Estimates, from a fitted model

For each compound: ML-estimated band gap [electronvolts]; ML-estimated Debye temperature [K]; ML-estimated melting point [K]; ML-estimated rigidity [GPa]
Sn₀.₉₆In₀.₀₄S [No. 62]: 1.08, 221, 1072, 20.3
HfS1.7Te0.3: 1.10, 218, 1745, 25.2
Na2Cd3(SeO3)4: 4.75, 285, 950, 21.0
AgSnAs3S6: 1.66, 219, 740, 16.8
Ni₂Nb₄O₁₁: 2.69, 491, 1807, 71
GeO1.9S0.1: 4.66, 397, 1312, 33.3
Ca0.2Cu0.8O: 1.06, 382, 1413, 46.6
Cu₂FeSi₀.₈₅Ge₀.₁₅S₄ [No. 31]: 2.00, 338, 1301, 32.4